Calculated results with some random noise added

crystal & system & functional & result \\
\hline
c-In2O3 & Si_In-V_In pair & approximate HSE06 & binding energy (positive if they attract) (Si_In(+1) + v_In(-3) → Si_In–v_In(-2)) 1.47 eV \\
hexagonal GaN & complex of Sc at a Ga site and Si on the Ga site & approximate HSE06 & neutral-state association energy 0.17 eV \\